Machine-learning estimates, not calculations

At the ML-estimated DFT-HSE06 level, a Mo_Zr-Ti_Zr pair in monoclinic zirconia (P2_1/c) (remark: shallow levels aren't counted) shows a (2+/+) CTL above the VBM of 2.81 eV.

At the ML-estimated DFT-HSE06 level, a N_O-Si_O pair in ordered Hf0.5Zr0.5O2 (Pc) (ordered alloy) (remark: shallow levels aren't counted) shows a (7+/5+) CTL above the VBM of 0.92 eV.